# Predictions of a model fitted to DFT for possibly hypothetical materials (not simulated directly)

When Li7K3Te3H8 (No. 129) is calculated with ML-r2SCAN meta-GGA, the average electron effective mass is 0.56 mₑ.
We ran ML-r2SCAN+rVV10 on orthorhombic Li2PdO2(001)/monoclinic Y2SiO5(10-1) (remark: this method failed a lab check) and found that its work of interfacial separation is 1.11 J/m2.
When Fe6ZrGe6 (No. 191) is calculated with ML-DFT (PBEsol), the resistivity ρ at 300 K is 131 uOhm cm.
When Mn21Au2B6 (111) (No. 225) is calculated with an ML model of the study of adsorption in HSE06 (starting from r2SCAN's structures), the H adsorption energy (HSE06) is -0.80 eV.
When BaBAsO5 (P3121) is calculated with ML-r2SCAN meta-GGA, the bulk modulus is 87 GPa.
When C15H19AgBrN3O (No. 2) is calculated with ML-r2SCAN+rVV10, the effective hole mass is 8.1 mₑ.
We ran ML-r2SCAN meta-GGA on an YRh/β-Ga2O3(001) stack and found that its specific interfacial energy is -2.71 J/m2.
We ran ML-HSE06+SOC on a ZnCdSe (Zn content 18.75%)/In0.25Al0.75As0.25P0.75 heterostructure, pseudomorphic on GaAs(001) (remark: this method failed a lab check) and found that its band offset CBM(In0.25Al0.75As0.25P0.75) − CBM(Zn0.1875Cd0.8125Se) is 0.66 eV.
We ran ML-r2SCAN meta-GGA on Ba2PoF8 (No. 44) and found that its average electron effective mass is 2.72 mₑ.
When SiAs2O7 (No. 15) is calculated with ML-r2SCAN meta-GGA, the electronic dielectric permittivity εel (r2SCAN meta-GGA) is 3.16.
We ran ML-r2SCAN+rVV10 on Al0.61Y0.22Ta0.17O1.67 glass (remark: a learned potential made the glass) and found that its dens. is 4.84 g/cm³.
When C17H14O3 (P31m) is calculated with ML-HSE06 hybrid DFT, the predicted Eg is 3.82 eV.
When a Ru3Rh gate electrode on HfO2 is calculated with ML-r2SCAN meta-GGA (remark: a learned potential made the glass; this method failed a lab check), the gate electrode EWF is 4.45 eV.
We ran ML-r2SCAN meta-GGA on Ga12Zn3Hf3Ba (No. 221) and found that its enthalpy of formation is -0.29 eV/atom.
When the (100) surface of Tl3ZrBi4 (P-43m) is calculated with ML-r2SCAN meta-GGA, the E_surf is 0.24 J/m2.
When amorphous Al49Si46Nb5 oxide is calculated with ML-HSE06 hybrid DFT (remark: a learned potential made the glass), the predicted energy gap including band tails is 4.90 eV.
We ran ML-r2SCAN+rVV10 with HSE06 band edges on a film of rhombohedral Bi2Te3(0001) on cubic BaSnO3(110) and found that its band offset VBM(Bi2Te3) − VBM(BaSnO3) is 2.10 eV.
When RbCrSb3Au3 (No. 166) is calculated with ML-rev-vdW-DF2, the enthalpy of formation is -0.06 eV/atom.
When the tetragonal TaO2(110)/rhombohedral KDyS2(0001) contact is calculated with ML-r2SCAN+rVV10 with HSE06 band edges (remark: this method failed a lab check; 4f levels left out), the barrier height ΦBn is 2.91 eV.
When Al2ZrMg (No. 123) is calculated with ML-r2SCAN meta-GGA, the predicted Eg is 0.00 eV.
When an aluminum dopant on a hafnium site (AlHf) in HfO2 (No. 29) is calculated with ML-r2SCAN meta-GGA (remark: further charges may be stable), the (0/-1) acceptor level above the valence band is 1.02 eV.
When the (310) surface of NaAg3HfTe4 (P-43m) (from the bulk band edges) is calculated with ML-r2SCAN+rVV10, the IP is 4.83 eV.
We ran ML-HSE06 hybrid DFT on Ca3AgSI6 (Cm) and found that its electronic dielectric constant is 4.75.
When a silver interstitial (Ag_i) in pyrochlore Ta2Ca2O7 is calculated with an ML model of the study of a defect (r2SCAN, against HSE06's band edges, with one trapped carrier's self-interaction removed) (remark: further charges may be stable), the defect formation enthalpy at mid-gap EF under the growth conditions most favourable to the defect is 3.43 eV.